Formula & Method & Remark & Work of separation [J/m^2] \\
\hline
Hf$_2$Te (100) on PdCoO$_2$ (0001), lattice match 2 & ML-r2SCAN+rVV10 & this method failed a lab check & 4.11 \\
magnesium fluoride (100) on iridium oxide (110) & ML-r2SCAN+rVV10 & this method failed a lab check & 1.61 \\